| compound | symmetry | theory | direct-transition absorption onset at α = 1 × 10⁴ cm⁻¹ [eV] |
|---|---|---|---|
| Cs3AtBr2 | P-3m1 | ML-r2SCAN shifted to the HSE06 gap + SOC | 3.85 |
| BaHgSe2 | Pnma | ML-r2SCAN+rVV10 shifted to the HSE06 gap | 1.99 |
| BaSrSn3PH13 | P2221 | ML-r2SCAN+rVV10 shifted to the HSE06 gap | 3.64 |
| Mn4GeO4(TeO3)Br2 | P21/m | ML-r2SCAN+U+rVV10 shifted to the HSE06 gap | 3.81 |
| YVO4 | C2/m | ML-r2SCAN shifted to the HSE06 gap | 4.82 |
| Th(PO4)F | C2/m | ML-r2SCAN shifted to the HSE06 gap | 7.46 |
| SrThAs3P8 | R-3m | ML-r2SCAN+rVV10 shifted to the HSE06 gap | 1.70 |
| HgBeS2 | I-42d | ML-r2SCAN shifted to the HSE06 gap | 2.58 |
| Ba2HfSnN4 | P2/m | ML-r2SCAN shifted to the HSE06 gap | 1.96 |
| SmAl2PuO6 | P1 | ML-r2SCAN+U shifted to the HSE06 gap | 2.94 |
| CaSeO4 | Cmcm | ML-r2SCAN shifted to the HSE06 gap | 6.55 |
| Al2GaRh3S9 | P21/c | ML-r2SCAN shifted to the HSE06 gap | 2.26 |